Estimates, from a fitted model

Columns: ML-estimated high-frequency dielectric constant; ML-estimated melting temperature T_m [K]
Ba₈Te₇O is 5.4 1800
In₅As₃Se₃ is 8.7 1100
Bi₀.₀₇MnSb₁.₉₃Te₄ is 30.3 880
B₄.₀₂₂S₀.₂C (R-3m) is 6.8 2500
LaTa₀.₇₅P₀.₂₅O₄ is 4.17 2100
MoBr₆ is 6.1 450
TeAuBr7 is 5.0 390
DyNiO₃ is 10.0 1800